Task: estimate the ML-DFT-r2SCAN result for Rh6 Si1 V1 (space group R-3m).
Answer: ω_p 4.33 eV

Task: estimate the ML-DFT-r2SCAN result for Pd8 Pt2 Y1 (space group C2/m).
Answer: ω_p 3.47 eV

Q: What does ML-DFT-r2SCAN give for Cu1 Ga1 La1 Rh1 Sn1 (space group P4/nmm)?
A: The ω_p is 4.22 eV.

Q: What does ML-r²SCAN+rVV10 give for ordered Zr8Ge3Te1.5S1.5As (space group R-3m)?
A: The ω_p is 2.25 eV.